Predictions of a model fitted to DFT for possibly hypothetical materials (not calculations):

Calculations on CdBeS2 (I-42d) with ML-HSE06 yield an αel of 10.6 Å³ per formula unit.
With ML-HSE06, we obtain for As6Cd2P2 (R-3) an αel of 23.2 Å³ per formula unit.